Estimated by a model fitted to DFT

{"formula": "Au(110) deposited on As₂S₃(010)", "xc": "ML-estimated r2SCAN+rVV10", "remark": "this method failed a lab check: work of separation", "work of interfacial separation [J m⁻²]": 0.71}
{"formula": "TiSi₂(021) [Cmcm] deposited on Ca₂PI(0001)", "xc": "ML-estimated r2SCAN+rVV10", "remark": "this method failed a lab check: work of separation", "work of interfacial separation [J m⁻²]": 0.23}
{"formula": "Ta₂Te₃(20-1) deposited on PdAs₂(100)", "xc": "ML-estimated r2SCAN+rVV10", "work of interfacial separation [J m⁻²]": 0.47}
{"formula": "Pm-3m ScAl3(111) on Fm-3m Co2MnGe(110)", "xc": "ML-estimated r2SCAN+rVV10", "work of interfacial separation [J m⁻²]": 3.45}
{"formula": "Pnnm PtO2(010) on P42/mnm SnO2(110)", "xc": "ML-estimated r2SCAN+rVV10", "work of interfacial separation [J m⁻²]": 2}
{"formula": "Pm-3m TbZn(100) on Fd-3m Ge(110)", "xc": "ML-estimated r2SCAN+rVV10", "remark": "this method failed a lab check: work of separation", "work of interfacial separation [J m⁻²]": 2.61}
{"formula": "HoN(100) deposited on K₂PdCl₄(001)", "xc": "ML-estimated r2SCAN+rVV10", "work of interfacial separation [J m⁻²]": 0.48}
{"formula": "Fm-3m Yb(111) on R-3m RbLuO2(10-14)", "xc": "ML-estimated r2SCAN+rVV10", "remark": "this method failed a lab check: work of separation", "work of interfacial separation [J m⁻²]": 0.78}
{"formula": "NiSb(0001) deposited on cubic ZnS(111)B", "xc": "ML-estimated r2SCAN+rVV10", "remark": "this method failed a lab check: work of separation", "work of interfacial separation [J m⁻²]": 2.36}
{"formula": "ErMg(111) deposited on Nb(111)", "xc": "ML-estimated r2SCAN+rVV10", "work of interfacial separation [J m⁻²]": 3.08}
{"formula": "Zr(10-10) deposited on CaWO₄(101)", "xc": "ML-estimated r2SCAN+rVV10", "remark": "this method failed a lab check: work of separation", "work of interfacial separation [J m⁻²]": 1.5}
{"formula": "Y₂C(0001) deposited on Pd₂Si(0001)", "xc": "ML-estimated r2SCAN+rVV10", "work of interfacial separation [J m⁻²]": 3.55}
{"formula": "HfTe₃(001) deposited on NaI(100)", "xc": "ML-estimated r2SCAN+rVV10", "remark": "this method failed a lab check: work of separation", "work of interfacial separation [J m⁻²]": 0.21}
{"formula": "P-3m1 Ta2C(0001) on Im-3m W(100)", "xc": "ML-estimated r2SCAN+rVV10", "work of interfacial separation [J m⁻²]": 5.7}
{"formula": "FeCo(110) deposited on In(101)", "xc": "ML-estimated r2SCAN+rVV10", "work of interfacial separation [J m⁻²]": 2.49}
{"formula": "LaRh₂(111) deposited on TiB₂(0001)", "xc": "ML-estimated r2SCAN+rVV10", "work of interfacial separation [J m⁻²]": 4.54}
{"formula": "Ca(001) on Y2Si2O7(110) (thortveitite structure)", "xc": "ML-estimated r2SCAN+rVV10", "remark": "this method failed a lab check: a work of adhesion's change between two substrates", "work of separation (WoS) [J m⁻²]": 1}
{"formula": "AlB₂(10-12) deposited on BaNb₄O₆(001)", "xc": "ML-estimated r2SCAN+rVV10", "work of interfacial separation [J m⁻²]": 1.95}
{"formula": "LiPb(10-11) deposited on cubic C(110)", "xc": "ML-estimated r2SCAN+rVV10", "remark": "this method failed a lab check: work of separation", "work of interfacial separation [J m⁻²]": 1.73}
{"formula": "WN(10-10) deposited on PaIr₃(100)", "xc": "ML-estimated r2SCAN+rVV10", "work of interfacial separation [J m⁻²]": 2.89}
{"formula": "Cmcm LaRh(001) on I41/amd Sn(101)", "xc": "ML-estimated r2SCAN+rVV10", "work of interfacial separation [J m⁻²]": 2.22}
{"formula": "P4/mmm TiAlN2(110) [rock salt (100)] on Im-3m Ta(110)", "xc": "ML-estimated r2SCAN+rVV10", "work of interfacial separation [J m⁻²]": 2.69}
{"formula": "Pm-3m HoHg(111) on Fm-3m BaF2(111)", "xc": "ML-estimated r2SCAN+rVV10", "remark": "this method failed a lab check: work of separation", "work of interfacial separation [J m⁻²]": 0.89}
{"formula": "Y₂Si₂O₇(110) deposited on CaF₂(111)", "xc": "ML-estimated r2SCAN+rVV10", "work of interfacial separation [J m⁻²]": 1.25}
{"formula": "cubic NbN(100) deposited on CrSb(10-10)", "xc": "ML-estimated r2SCAN+rVV10", "work of interfacial separation [J m⁻²]": 0.87}
{"formula": "rhombohedral MoS₂(0001) deposited on P(010)", "xc": "ML-estimated r2SCAN+rVV10", "work of interfacial separation [J m⁻²]": 0.31}
{"formula": "hexagonal CdS(11-20) deposited on RbLuSe₂(0001)", "xc": "ML-estimated r2SCAN+rVV10", "work of interfacial separation [J m⁻²]": 0.37}
{"formula": "NbB₂(10-11) deposited on LaInO₃(001)", "xc": "ML-estimated r2SCAN+rVV10", "remark": "this method failed a lab check: work of separation", "work of interfacial separation [J m⁻²]": 2.06}
{"formula": "α-W(110) deposited on BeO(11-20)", "xc": "ML-estimated r2SCAN+rVV10", "remark": "this method failed a lab check: work of separation", "work of interfacial separation [J m⁻²]": 1.23}
{"formula": "KTbS₂(10-14) deposited on WSe₂(0001)", "xc": "ML-estimated r2SCAN+rVV10", "work of interfacial separation [J m⁻²]": 0.29}
{"formula": "NiGe(001) deposited on Ru(10-10)", "xc": "ML-estimated r2SCAN+rVV10", "work of interfacial separation [J m⁻²]": 3.69}
{"formula": "P63/mmc Pt2Si3(0001) on P63/mcm Zr5Al3C(10-10)", "xc": "ML-estimated r2SCAN+rVV10", "work of interfacial separation [J m⁻²]": 3.35}